Machine-learning estimates, not calculations

When a complex of the Nb_Si substitutional defect and P on the C sublattice at nearest-neighbour separation in 4H-SiC is calculated with ML-estimated HSE06, the binding energy evaluated at the valence band's top is -0.04 eV.